Estimated by a model fitted to DFT

compound	method	remark	result
cubic TaC(100) with a cubic FeRh(100) overlayer	ML-r2SCAN+rVV10	-	work of separation per unit area 3 J/m2
face-centered cubic Pt(110) with a tetragonal V$_{3}$B$_{2}$(100) overlayer	ML-r2SCAN+rVV10	-	work of separation per unit area 6.2 J/m2
Ag(001) on Li2SiO3(100) (lithium metasilicate structure)	ML-r2SCAN+rVV10	this method failed a lab check: a work of adhesion's change between two substrates	interface separation energy 0.4 J/m2
face-centered cubic Au(110) with a trigonal Ti$_{2}$O(01-11) overlayer	ML-r2SCAN+rVV10	-	work of separation per unit area 3 J/m2
R-3m Sr3P2O8(0001) on P63/mmc BaNiO3(10-10)	ML-r2SCAN+rVV10	-	work of separation per unit area 1 J/m2
orthorhombic PtO$_{2}$(010) with a cubic HfN(100) overlayer	ML-r2SCAN+rVV10	this method failed a lab check: work of separation	work of separation per unit area 4.6 J/m2
Fm-3m Cu(100) on P42/nmc ZrO2(100)	ML-r2SCAN+rVV10	this method failed a lab check: work of separation	work of separation per unit area 1.1 J/m2
Pnna BiTaO4(100) on Fd-3m ZnRh2O4(111)	ML-r2SCAN+rVV10	-	work of separation per unit area 1.7 J/m2
hexagonal Zr$_{5}$Si$_{3}$(10-11) with a cubic MgAu(110) overlayer	ML-r2SCAN+rVV10	-	work of separation per unit area 2.3 J/m2
Immm V3B4(001) on Imm2 SrSi6N8(100)	ML-r2SCAN+rVV10	this method failed a lab check: work of separation	work of separation per unit area 2.9 J/m2
Fm-3m Cu(100) on P21/m TiS3(101)	ML-r2SCAN+rVV10	this method failed a lab check: work of separation	work of separation per unit area 1.8 J/m2
TiAl(101)/Al-terminated aluminium diboride-type AlB$_{2}$(0001) stack	ML-r2SCAN+rVV10	this method has passed no lab check, and failed one on pairs that react	interface separation energy 3.2 J/m2
hexagonal Re(10-11) with an orthorhombic Pd$_{3}$S(001) overlayer	ML-r2SCAN+rVV10	-	work of separation per unit area 4 J/m2
Mo(110)/anti-CdI2-type Nb$_{2}$C(01−12) stack	ML-r2SCAN+rVV10	this method has passed no lab check, and failed one on pairs that react	interface separation energy 4 J/m2
Pm-3m VIr3(111) on P63/mmc Os(10-11)	ML-r2SCAN+rVV10	-	work of separation per unit area 5.9 J/m2
FeB-type TiB(001) with a tetragonal Sr$_{2}$Nb$_{5}$O$_{9}$(001) overlayer	ML-r2SCAN+rVV10	-	work of separation per unit area 3.5 J/m2
tetragonal AuI(001) with a hexagonal MoP(10-10) overlayer	ML-r2SCAN+rVV10	this method failed a lab check: work of separation	work of separation per unit area 0.4 J/m2
CsCl-type TiRe(100) with a tetragonal NbP(001) overlayer	ML-r2SCAN+rVV10	-	work of separation per unit area 4.9 J/m2
orthorhombic AgCuS(110) with a cubic Fe$_{3}$O$_{4}$(110) overlayer	ML-r2SCAN+rVV10	this method failed a lab check: work of separation	work of separation per unit area 0.9 J/m2
cubic NbN(100) with a tetragonal Ti$_{5}$Te$_{4}$(100) overlayer	ML-r2SCAN+rVV10	-	work of separation per unit area 0.6 J/m2
NaCl-type HgPo(100) with a B2 TbZn(110) overlayer	ML-r2SCAN+rVV10	-	work of separation per unit area 1.9 J/m2
Pm-3m AuZn(110) on I41md NbAs(101)	ML-r2SCAN+rVV10	-	work of separation per unit area 2.2 J/m2
P6/mmm TaB2(0001) on P-31c Ti3O(10-11)	ML-r2SCAN+rVV10	-	work of separation per unit area 6.2 J/m2
monoclinic Nb$_{2}$Se(001) with a cubic TiN(100) overlayer	ML-r2SCAN+rVV10	-	work of separation per unit area 1.2 J/m2